Compound  Symmetry  Theory  Formation energy per atom [eV per atom]
K6In4Ga3SbH18Br6  P1, no. 1  ML-r²SCAN+rVV10  -0.53